Predictions of a model fitted to DFT for possibly hypothetical materials (not simulated directly)

Calculations on the rhombohedral RbSmS₂ (0001)/orthorhombic GeS (100) interface with ML-r²SCAN+rVV10 (remark: this method failed a lab check) yield a work per unit area to separate the interface into two free surfaces of 0.20 J/m^2.
Calculations on HfYON glass (24.6 at.% Hf, 12.7 at.% Y, 52.1 at.% O and 10.7 at.% N) with ML-r²SCAN+rVV10 (remark: a learned potential made the glass) yield a formation energy per atom of -3.41 eV per atom.
With ML-DFT (r2SCAN), we obtain for NiInGa (F4̄3m) a formation energy of -0.21 eV per atom.
Calculations on amorphous Si63W37 oxide with ML-r²SCAN with HSE06's shift (remark: a learned potential made the glass; this method failed a lab check) yield an estimated Tauc gap of 4.43 eV.